FI in P3$_2$21 / ML-HSE06+D3 / energy of formation: -0.7 eV/atom
Al2V2In3Rh9S23 in R3m / ML-r2SCAN+rVV10 / energy of formation: -0.8 eV/atom